Surrogate-model predictions

| crystal | space group | system | theory | remark | result |
|---|---|---|---|---|---|
| bcc Nb | - | Ba_Nb–V_Nb complex | estimated r2SCAN | - | migration energy 1.48 eV |
| ZrO2 | P42/nmc | migration of interstitial Ru, tetragonal, charge +2 | estimated r2SCAN | - | energy barrier for diffusion (excluding formation) 2.81 eV |
| ZnS | - | Br_int(-1), zinc-blende | ML-r2SCAN | - | migration enthalpy 0.6 eV |
| monoclinic HfO2 | P21/c | Re on Hf's site next to S on O's site | estimated HSE06 | - | complex binding energy, Re_Hf(0) + S_O(0) → Re_Hf–S_O(0) 0.77 eV |
| cubic BN | - | nearest-neighbor pair of an extra, interstitial H atom and W replacing a B atom | ML-HSE06 | - | association energy for W_B(0) + H_i(-1) → W_B–H_i(-1) 1.99 eV |
| GaP | F-43m | Ni interstitial, q = +2, zinc-blende | estimated HSE06 | - | long-range migration barrier 0.93 eV |
| MgO | Fm-3m | complex of Ga on the Mg site and Hf substituting for Mg | estimated HSE06 | - | binding energy (positive if they attract) (between neutral defects) 1.35 eV |
| α-quartz SiO2 | - | Cd atom occupying a Si site paired with a vacancy on the Si site | ML-predicted HSE06 | shallow levels aren't counted | transition level for -2/-3 relative to the VBM 5.6 eV |
| GaN | P63mc | vacancy-assisted Mo on Ga sites (with V_Ga) in charge state 0, wurtzite | surrogate r2SCAN | - | energy barrier for diffusion (excluding formation) 2.82 eV |
| zinc-blende GaAs | F-43m | Cd_Ga substitution next to a Ti_Ga substitution | ML-estimated HSE06 | - | reaction energy gain for Cd_Ga(-1) + Ti_Ga(0) → Cd_Ga–Ti_Ga(-1) 0.07 eV |
| bulk 2H-MoS2 | - | nearest-neighbour pair of substitutional P on the S site and O at an interstitial site | surrogate HSE06 | - | binding energy at E_F = the valence band's top 0.5 eV |
| diamond | - | Li_C substitutional defect paired with Re substituting for C at nearest-neighbour distance | ML-estimated HSE06 | shallow levels aren't counted | -1/-2 thermodynamic level (from VBM) 4.48 eV |
| cubic Sc2O3 | Ia-3 | Al on Sc's site next to Mn on Sc's site | ML-estimated HSE06 | shallow levels aren't counted | energy of the +2/+1 transition below the conduction band bottom 4.84 eV |
| silicon | - | Li interstitial and an interstitial Li atom on neighbouring sites | ML-estimated HSE06 | shallow levels aren't counted | E(+2/0) − E_VBM 0.96 eV |
| SnO2 | P42/mnm | As substituting Sn and migrating via a Sn vacancy, q = -3, rutile | ML-r2SCAN | - | kinetic barrier to long-range diffusion 2.86 eV |
| ZrSiO4 | I41/amd | interstitial Se atoms with charge +4, zircon-type | ML-estimated r2SCAN | - | migration energy 1.9 eV |
| hexagonal La2O3 | - | single Mg atom replacing La and substitutional S on the O site on neighbouring sites | surrogate HSE06 | shallow levels aren't counted | transition level above valence band (+5/+3) 1.37 eV |
| rutile TiO2 | - | single O vacancy directly beside C occupying one O site | ML-HSE06 | - | stabilization energy of the pair in C_O(0) + v_O(+2) → C_O–v_O(+2) 0.58 eV |
| SnO | P4/nmm | N interstitial in charge state +1, tetragonal | ML-estimated r2SCAN | - | migration energy 1.23 eV |
| 4H-SiC | P63mc | nearest-neighbor pair of a vacant carbon site and germanium at a carbon site | estimated HSE06 | - | binding energy when E_F lies at the conduction band's bottom 1.33 eV |
| rhombohedral perovskite LaAlO3 | - | substitutional Mg on the La site next to substitutional Cu on the La site | ML-predicted HSE06 | - | binding energy (Fermi level at the conduction band's bottom) 0.02 eV |
| ZnO | P63mc | Ge migration by the vacancy mechanism, wurtzite, on Zn's site, paired with a vacancy of Zn, charge 0 | estimated r2SCAN | - | energy barrier for diffusion (excluding formation) 1.62 eV |
| Hf0.5Zr0.5O2 in hafnia's polar orthorhombic form, with Hf and Zr in alternate (001) planes | - | substitutional Ti on the Zr site as a nearest neighbour of one Zn atom in place of a host Hf atom | estimated HSE06 | - | neutral-state association energy 0.39 eV |
| Y3Al5O12 | - | C(i) in the +4 charge state, garnet | ML-estimated r2SCAN | - | activation energy for migration 1.45 eV |
| zinc-blende SiGe | - | Br_Ge-Sb_Si pair, an ordered alloy | estimated HSE06 | - | binding energy evaluated at mid-gap 0.37 eV |
| wurtzite AlN | - | Sb_Al-Sn_Al pair | ML-predicted HSE06 | shallow levels aren't counted | ε(-1/-2) referenced to the valence band edge 5.55 eV |
| TiSi2 | Fddd | rhenium migration by the vacancy mechanism, C54, on Si's site, paired with a vacancy of Si | ML-predicted r2SCAN | - | rate-limiting migration barrier 1.67 eV |
| α-Al2O3 | - | one Ga atom in place of a host Al atom as a nearest neighbour of the Cl_i defect | ML-predicted HSE06 | - | binding energy (positive if they attract) (Ga_Al(0) + Cl_i(-1) → Ga_Al–Cl_i(-1)) 0.37 eV |
| β-Ga2O3 | - | P_O-C_i pair | ML-estimated HSE06 | - | charge-neutral pair binding energy 1.72 eV |
| bixbyite In2O3 | - | substitutional S on the O sublattice beside a Cl_O substitution | ML-predicted HSE06 | - | complex binding energy, Cl_O(+1) + S_O(+2) → Cl_O–S_O(+3) -0.38 eV |
| tetragonal SrTiO3 | - | carbon on the strontium site paired with gallium on the titanium site | estimated HSE06 | - | pair binding energy at total charge -1 0.2 eV |
| alpha-quartz GeO2 | P3121 | complex of S at a site normally held by O and substitutional Hf on the Ge site at nearest-neighbour separation | ML-HSE06 | shallow levels aren't counted | energy of the +2/+1 transition above the valence band top 1.66 eV |